Estimates, from a fitted model

Columns: ML-estimated bandgap [eV]; ML-estimated highest phonon frequency [cm-1]
La0.9Sm0.1WN3: 1.39, 901
Cs2Ge0.08Si0.92Cu2S4: 3.02, 534
FeAg2SnTe4: 0.65, 204
RbMn0.94Ti0.06F3: 6.34, 421
Er3Ga5Te12 [Ia-3d]: 0.70, 220
Cd0.1Zn0.9Se: 2.52, 226
Pr2MoWO9: 3.20, 924
Sr2Cr6S11: 1.01, 390
dysprosium(III) hydride: 2.55, 1501
CaZrS2.5O0.5: 2.41, 503
NaEuH3: 1.78, 971
CaSnPdS4 [Fdd2, #43]: 1.41, 372
Cu2V4(SO6)3 [C2/c, #15]: 1.89, 1256
LiGd3Ga7Bi3O20: 3.62, 773
MgH4C4S4N6: 3.66, 3502
Ge(SO3)2: 5.79, 1073
CeMoN3: 0.98, 788
Zn1.96Cd0.04In2S5: 2.73, 401
Y8SbTe13Cl [Cmc2_1, #36]: 0.85, 212
Cs2SiSeO6 [R3, #146]: 4.93, 1011
Cd0.96Be0.04Te: 1.61, 272
Cd0.05In0.96Sb0.95Te0.04: 0.34, 183
Na4Gd2B4O11: 5.31, 1294
Nd2MgPdO6: 1.99, 663